Rough figures, taken from calculations and perturbed at random

approximate hybrid DFT (HSE06) gives the silicon-tantalum pair (Si_Hf–Ta_Hf) in ferroelectric orthorhombic hafnium dioxide an Eb for Si_Hf⁻ + Ta_Hf⁰ → (Si_Hf-Ta_Hf)⁻ (energy released on pairing) of 0.12 eV. approximate hybrid DFT (HSE06) gives diffusion of interstitial gold in ordered ferroelectric Hf₀.₅Zr₀.₅O₂ (q=-1) (remark: In r2SCAN a form with the displaced host atom further from the guest, or the host further rearranged, lies up to 0.1 eV below the lowest compact form) a migration barrier along [1 0 0] of 0.72 eV. approximate hybrid DFT (HSE06) gives diffusion of interstitial cobalt in rutile germanium oxide (q=+3) (remark: At the highest saddle the closed shell isn't the lowest electronic state; If the spin changes on the way, to 4 unpaired electrons, the barrier in r2SCAN in the smaller cell could be as low as 1.75 eV; If the spin changes on the way, to 2 unpaired electrons, the barrier in r2SCAN could be as low as 1.59 eV; If the spin changes on the way, to 2 unpaired electrons, the barrier in HSE06 could be as low as 1.46 eV) a migration barrier along [1 -1 0] of 2.81 eV. approximate hybrid DFT (HSE06) gives the fluorine-fluorine pair (F_O–F_O) in alpha-quartz silicon dioxide (P3₂21, no. 154) an Eb for F_O⁻ + F_O⁺ → (F_O-F_O)⁰ (energy released on pairing) of 2.6 eV. approximate DFT (r2SCAN) gives diffusion of interstitial platinum in bixbyite yttrium(III) oxide (q=+2) a migration energy (Em) for three-dimensional transport of 1.26 eV. approximate hybrid DFT (HSE06) gives a gallium–nitrogen divacancy (V_Ga–V_N) in gallium(III) nitride an Eb for neutral defects (energy released on pairing) of 4.44 eV. approximate DFT (r2SCAN) gives H migration by the interstitial mechanism in Al2O3 (R-3c) (corundum, charge -1) a migration energy (Em) for three-dimensional transport of 1.34 eV. approximate hybrid DFT (HSE06) gives Ga on Sn's site next to Ga on Sn's site in alpha-SnO (P4/nmm) an Eb for Ga_Sn⁻ + Ga_Sn⁻ → (Ga_Sn-Ga_Sn)²⁻ (energy released on pairing) of -0.14 eV. approximate hybrid DFT (HSE06) predicts that the silicon-vacancy pair (Si_Ga–V_Ga) in gallium(III) phosphide (remark: Si_Ga–v_Ga can rearrange into a lower defect; v_Ga can rearrange into a lower defect) has an Eb for Si_Ga⁺ + V_Ga²⁻ → (Si_Ga-V_Ga)⁻ (energy released on pairing) of 0.66 eV. approximate DFT (r2SCAN) predicts that diffusion of interstitial ruthenium in gallium(III) antimonide (q=0, unpaired electrons: 2) (remark: The search reached its limit of time before it had tried every likely hop, so a lower path is likelier than usual) has a migration energy (Em) for three-dimensional transport of 0.74 eV. approximate DFT (r2SCAN) gives diffusion of interstitial hydrogen in rhombohedral lanthanum aluminum oxide (q=+1) a migration energy (Em) for three-dimensional transport of 0.25 eV. approximate hybrid DFT (HSE06) gives the carbon-hydrogen pair (C_Si–Hᵢ) in 3C-carborundum an Eb for C_Si⁰ + Hᵢ⁺ + e⁻ → (C_Si-Hᵢ)⁰ (energy released on pairing) of 2.34 eV. approximate hybrid DFT (HSE06) gives Mg on Ga's site next to Mg on Ga's site in β-Ga2O3 (C2/m) an Eb for Mg_Ga⁰ + Mg_Ga⁺ → (Mg_Ga-Mg_Ga)⁺ (energy released on pairing) of 0.27 eV. approximate hybrid DFT (HSE06) predicts that the nitrogen-tantalum pair (N_O–Ta_Zr) in monoclinic zirconium oxide (P2₁/c, no. 14) has an Eb for N_O⁴⁺ + Ta_Zr⁺ → (N_O-Ta_Zr)⁵⁺ (energy released on pairing) of -0.64 eV. approximate hybrid DFT (HSE06) predicts that P on Te's site next to a vacancy of Cd in zinc-blende CdTe (F-43m) (remark: the host may rearrange around P_Te–v_Cd(-1); P_Te–v_Cd can rearrange into a lower defect) has an Eb for P_Te⁻ + V_Cd⁰ → (P_Te-V_Cd)⁻ (energy released on pairing) of 0.31 eV. approximate DFT (r2SCAN) predicts that diffusion of interstitial indium in rutile stannic oxide (q=+3) has a migration barrier along [0 0 1] of 0.25 eV. approximate hybrid DFT (HSE06) gives a phosphorus-vacancy complex (P_Ge–V_Ge) in germanium an Eb for P_Ge⁺ + V_Ge³⁻ → (P_Ge-V_Ge)²⁻ (energy released on pairing) of 1.11 eV. approximate hybrid DFT (HSE06) predicts that the hafnium-vacancy pair (Hf_Al–V_Al) in aluminium nitride (remark: v_Al can rearrange into a lower defect) has an Eb for Fermi energy at the conduction band edge (energy released on pairing) of 1.19 eV. approximate hybrid DFT (HSE06) predicts that P on Si's site next to Zn on Si's site in diamond cubic Si (Fd-3m) has an Eb for P_Si⁺ + Zn_Si²⁻ → (P_Si-Zn_Si)⁻ (energy released on pairing) of 1.5 eV. approximate hybrid DFT (HSE06) gives the arsenic-tin pair (As_Ga–Sn_Ga) in gallium(III) arsenide an Eb for As_Ga⁰ + Sn_Ga⁺ + e⁻ → (As_Ga-Sn_Ga)⁰ (energy released on pairing) of -0.53 eV. approximate hybrid DFT (HSE06) gives the lithium-fluorine pair (Li_Zn–Fᵢ) in monoclinic indium gallium zinc oxide (P2/m, no. 10) (alloy in an ordered configuration) (remark: Li_Zn–F_i can rearrange into a lower defect) an E(-/2-) - E_VBM of 1.25 eV. approximate hybrid DFT (HSE06) predicts that the antimony-vacancy pair (Sb_Si–V_Ge) in zinc-blende Si₀.₅Ge₀.₅ (alloy in an ordered configuration) (remark: Sb_Si–v_Ge(+1) can rearrange into a lower defect; Sb_Si–v_Ge(0) can rearrange into a lower defect; Sb_Si–v_Ge can rearrange into a lower defect; at or just beyond a band edge in HSE06) has an E(+/0) - E_VBM of 0.19 eV. approximate hybrid DFT (HSE06) gives the silver-hydrogen pair (Ag_Zn–Hᵢ) in zinc-blende ZnS an Eb for Ag_Zn⁰ + Hᵢ⁺ → (Ag_Zn-Hᵢ)⁺ (energy released on pairing) of 0.61 eV. approximate DFT (r2SCAN) predicts that diffusion of interstitial lanthanum in bulk 2H-tungsten(IV) selenide (q=+3) (remark: r2SCAN's barrier changed by -0.38 eV from the smaller supercell to the larger, so it may not be converged in the cell's size) has an energy barrier for migration within the (0 0 1) plane of 1.96 eV.